Surrogate-model predictions

estimated r²SCAN+rVV10 gives the CuPN2(110)/Er2O2Se(0001) interface a work of separation of 1.63 J m⁻².
estimated r²SCAN+rVV10 predicts that the HoS(100)/Rb2S3(110) interface (remark: this method failed a lab check: work of separation) has a work of separation of 0.63 J m⁻².